These notes report only estimates from a machine-learned model of what the named methods would give, not calculations or measurements. Some random noise has been added.

The predicted minimum segregation energy (interface minus semiconductor interior, at the most favourable site) for an interstitial Nb atom at the interface between PtIn$_2$ (relaxed from COD 9009697) and Si (111) (remark: an idealized interface), using estimated r²SCAN, is -1.64 eV.
Turning to a film of Au (111) on TiSi$_2$ (001) (C49 type) with a sheet density of 1.3e15 S atoms per cm² at the interface (remark: not checked against measurements), the estimated r²SCAN work of adhesion (energy per area to part the interface into relaxed surfaces, leaving the impurity where the energy is lower) amounts to 0.4 J m⁻².
We report the estimated r2SCAN+rVV10 work of separation (relaxed separated slabs minus the joined interface, per unit area, with the impurity on its preferred side) for an interface holding 0.85 ML of N between Ru (0001) and TiSi$_2$ (010) (C54 type) (remark: this method has passed no lab check, and failed one on pairs that react) as 1.5 J m⁻².
Estimated HSE06 pairing energy for neutral pair from neutral constituents (positive if bound) for the Cu_Ga-Sc_i complex in zinc-blende gallium(III) antimonide (F-43m): 1.9 eV.
What does estimated HSE06 give for the E$_b$ (positive means attraction) for neutral pair from neutral constituents of the H$_{O}$–Cr$_{i}$ center in indium gallium zinc oxide (P2/m, alloy in an ordered configuration)? 1.0 eV.
For the CoAl (110)/V-terminated aluminium diboride-type VB$_2$ (0001) boundary decorated with P at 9.4 atoms per nm² (remark: not checked against measurements), the estimated r²SCAN work of separation (relaxed separated slabs minus the joined interface, per unit area, with the impurity on its preferred side) is about 2.92 J m⁻².
Using estimated HSE06, we find that the binding energy (positive if they attract) (between neutral defects) for a Sn$_\text{Hf}$-Ti$_\text{i}$ pair in o-HfO$_2$ (Pca2$_1$) is about 1.6 eV.
